Calculated results with some random noise added

[approximate HSE06] monoclinic HfO2, missing oxygen atom beside a carbon atom occupying an oxygen site: binding energy for C_O(+2) + v_O(+2) → C_O–v_O(+4) = 0.06 eV